Machine-learning estimates, not calculations

ML-hybrid DFT (HSE06) gives the complex formed by a B dopant on a Zn site and a Ca dopant on an In site in GaInO4Zn [P2/m] (compositionally ordered alloy) a complex binding energy (energy cost of separating the pair) for neutral defects of 3.06 eV.

estimated hybrid DFT (HSE06) gives a molybdenum–tin defect pair (Mo_Ga–Sn_Ga) in wurtzite GaN a complex binding energy (energy cost of separating the pair) for (Mo_Ga-Sn_Ga)^{3+} from Mo_Ga^{2+} + Sn_Ga^{1+} of -0.86 eV.

ML-estimated hybrid DFT (HSE06) gives the iron–vacancy pair moving on the aluminum sublattice in corundum Al2O3 (q=-1) a migration barrier of 2.79 eV.

estimated hybrid DFT (HSE06) gives a calcium–vacancy defect pair (Ca_Hf–Va_Hf) in HfZrO4 [#7] (atomically ordered alloy) a complex binding energy (energy cost of separating the pair) for n-type limit, EF = Ec of -0.9 eV.